Values estimated by a neural network for possibly hypothetical materials (not first-principles results)

With ML-r2SCAN with HSE06's shift, we obtain for a-Al–Mg–B–O–N (26.9 at.% Al, 10.2 at.% Mg, 9.3 at.% B, 32.2 at.% O and 21.5 at.% N) (remark: a learned potential made the glass; this method failed a lab check) an estimated Tauc optical gap of 4.51 eV.
With ML-r2SCAN with HSE06's shift, we obtain for a-Al–Si–Zr–Te–O (23.9 at.% Al, 7.5 at.% Si, 3.7 at.% Zr, 2.2 at.% Te and 62.7 at.% O) (remark: a learned potential made the glass; this method failed a lab check) an estimated Tauc optical gap of 5.15 eV.
Calculations on a-InTe (atomic ratio In:Te = 41:59) with ML-r2SCAN with HSE06's shift (remark: a learned potential made the glass; this method failed a lab check) yield an estimated Tauc optical gap of 0.90 eV.
With ML-r2SCAN with HSE06's shift, we obtain for a-Ta–Ge–Ti–O (18.2 at.% Ta, 9.7 at.% Ge, 2.4 at.% Ti and 69.7 at.% O) (remark: a learned potential made the glass; this method failed a lab check) an estimated Tauc optical gap of 4.72 eV.
Calculations on a-Al–Hf–Ta–O (18.5 at.% Al, 12.5 at.% Hf, 4.6 at.% Ta and 64.3 at.% O) with ML-r2SCAN with HSE06's shift (remark: a learned potential made the glass; this method failed a lab check) yield an estimated Tauc optical gap of 5.14 eV.
With ML-r2SCAN with HSE06's shift, we obtain for amorphous As25Sb37Te20S18 (remark: a learned potential made the glass; this method failed a lab check) an estimated Tauc optical gap of 0.60 eV.
With ML-r2SCAN with HSE06's shift, we obtain for a-Si–B–P–O (20.5 at.% Si, 9.6 at.% B, 4.1 at.% P and 65.8 at.% O) (remark: a learned potential made the glass; this method failed a lab check) an estimated Tauc optical gap of 8.02 eV.
Calculations on a-Ta–Hf–Zr–Lu–O (13.9 at.% Ta, 8.5 at.% Hf, 5.7 at.% Zr, 3.5 at.% Lu and 68.4 at.% O) with ML-r2SCAN with HSE06's shift (remark: a learned potential made the glass; this method failed a lab check) yield an estimated Tauc optical gap of 4.85 eV.
Calculations on a-GeSeS (atomic ratio Ge:Se:S = 39:52:9) with ML-r2SCAN with HSE06's shift (remark: a learned potential made the glass; this method failed a lab check) yield an estimated Tauc optical gap of 1.39 eV.
With ML-r2SCAN with HSE06's shift, we obtain for amorphous Si81Ca19 oxynitride with 32% N (remark: a learned potential made the glass; this method failed a lab check) an estimated Tauc optical gap of 5.47 eV.
With ML-r2SCAN with HSE06's shift, we obtain for a-Hf–Y–Zr–O (19.4 at.% Hf, 11.3 at.% Y, 4.6 at.% Zr and 64.8 at.% O) (remark: a learned potential made the glass; this method failed a lab check) an estimated Tauc optical gap of 5.39 eV.
With ML-r2SCAN with HSE06's shift, we obtain for a-Nb–Y–Al–O–N (17.5 at.% Nb, 14.8 at.% Y, 5.7 at.% Al, 37.2 at.% O and 24.8 at.% N) (remark: a learned potential made the glass; this method failed a lab check) an estimated Tauc optical gap of 3.31 eV.
With ML-r2SCAN with HSE06's shift, we obtain for amorphous Si44Li36Al20 oxide (remark: a learned potential made the glass; this method failed a lab check) an estimated Tauc optical gap of 6.49 eV.
Calculations on amorphous In70Si11S19 with ML-r2SCAN with HSE06's shift (remark: a learned potential made the glass; this method failed a lab check) yield an estimated Tauc optical gap of 0.47 eV.
Calculations on a-Ta–Si–Hf–O (22.5 at.% Ta, 4.4 at.% Si, 2.7 at.% Hf and 70.4 at.% O) with ML-r2SCAN with HSE06's shift (remark: a learned potential made the glass; this method failed a lab check) yield an estimated Tauc optical gap of 4.80 eV.
With ML-r2SCAN with HSE06's shift, we obtain for a-NbTeS (atomic ratio Nb:Te:S = 48:32:20) (remark: a learned potential made the glass; this method failed a lab check) an estimated Tauc optical gap of 1.87 eV.
With ML-r2SCAN with HSE06's shift, we obtain for a-B–Mg–O–N (24.3 at.% B, 23.4 at.% Mg, 37.1 at.% O and 15.2 at.% N) (remark: a learned potential made the glass; this method failed a lab check) an estimated Tauc optical gap of 5.16 eV.
Calculations on amorphous Si51Al40Y9 oxynitride with 47% N with ML-r2SCAN with HSE06's shift (remark: a learned potential made the glass; this method failed a lab check) yield an estimated Tauc optical gap of 4.85 eV.
With ML-r2SCAN with HSE06's shift, we obtain for a-Te–Ta–Ti–O (20.3 at.% Te, 9.2 at.% Ta, 2.2 at.% Ti and 68.2 at.% O) (remark: a learned potential made the glass; this method failed a lab check) an estimated Tauc optical gap of 3.72 eV.
Calculations on a-Si–Sr–Y–O (17.2 at.% Si, 12.9 at.% Sr, 9 at.% Y and 60.9 at.% O) with ML-r2SCAN with HSE06's shift (remark: a learned potential made the glass; this method failed a lab check) yield an estimated Tauc optical gap of 6.02 eV.
Calculations on a-GeTeSe (atomic ratio Ge:Te:Se = 5:65:30) with ML-r2SCAN with HSE06's shift (remark: a learned potential made the glass; this method failed a lab check) yield an estimated Tauc optical gap of 0.64 eV.
Calculations on a-Al–P–Si–O (23.3 at.% Al, 8.2 at.% P, 4.3 at.% Si and 64.2 at.% O) with ML-r2SCAN with HSE06's shift (remark: a learned potential made the glass; this method failed a lab check) yield an estimated Tauc optical gap of 6.47 eV.
With ML-r2SCAN with HSE06's shift, we obtain for a-Si–Ca–Al–O (21 at.% Si, 8.2 at.% Ca, 8.2 at.% Al and 62.5 at.% O) (remark: a learned potential made the glass; this method failed a lab check) an estimated Tauc optical gap of 6.63 eV.
With ML-r2SCAN with HSE06's shift, we obtain for a-Sr–Al–Y–Ti–O (23.2 at.% Sr, 7.9 at.% Al, 8.3 at.% Y, 4.4 at.% Ti and 56.2 at.% O) (remark: a learned potential made the glass; this method failed a lab check) an estimated Tauc optical gap of 4.66 eV.
With ML-r2SCAN with HSE06's shift, we obtain for a-Y–Ti–Hf–O (31.2 at.% Y, 4.2 at.% Ti, 3.1 at.% Hf and 61.5 at.% O) (remark: a learned potential made the glass; this method failed a lab check) an estimated Tauc optical gap of 4.62 eV.
With ML-r2SCAN with HSE06's shift, we obtain for a-GeAsTeSe (atomic ratio Ge:As:Te:Se = 14:24:38:24) (remark: a learned potential made the glass; this method failed a lab check) an estimated Tauc optical gap of 0.93 eV.
With ML-r2SCAN with HSE06's shift, we obtain for a-Si18.7Ti14.7O66.7 (remark: a learned potential made the glass; this method failed a lab check) an estimated Tauc optical gap of 4.60 eV.
With ML-r2SCAN with HSE06's shift, we obtain for amorphous Mo68La32 oxide (remark: a learned potential made the glass; this method failed a lab check) an estimated Tauc optical gap of 4.20 eV.
With ML-r2SCAN with HSE06's shift, we obtain for a-Si–B–Ba–O–N (19.8 at.% Si, 14.9 at.% B, 3.4 at.% Ba, 55.1 at.% O and 6.8 at.% N) (remark: a learned potential made the glass; this method failed a lab check) an estimated Tauc optical gap of 5.98 eV.
With ML-r2SCAN with HSE06's shift, we obtain for amorphous Hf42Mg35Fe23 oxide (remark: a learned potential made the glass; this method failed a lab check) an estimated Tauc optical gap of 4.42 eV.
Calculations on a-La–B–Ca–O (30 at.% La, 8.1 at.% B, 2.4 at.% Ca and 59.5 at.% O) with ML-r2SCAN with HSE06's shift (remark: a learned potential made the glass; this method failed a lab check) yield an estimated Tauc optical gap of 5.17 eV.
Calculations on a-SnAsSe (atomic ratio Sn:As:Se = 12:61:27) with ML-r2SCAN with HSE06's shift (remark: a learned potential made the glass; this method failed a lab check) yield an estimated Tauc optical gap of 0.68 eV.